According to ML-DFT-r2SCAN, Zn10ZrSr2 [#55] has an interband contribution to ε_2 at 1 eV of 41.3. According to ML-DFT-r2SCAN, Cu9Sc2Y [#123] has an interband contribution to ε_2 at 1 eV of 20.4. At the ML-DFT-r2SCAN level, MnZr28Si7P7N15 [#127] shows an interband contribution to ε_2 at 1 eV of 34.4. According to ML-DFT-r2SCAN, Zn3Rh4As [#123] has an interband contribution to ε_2 at 1 eV of 26.4.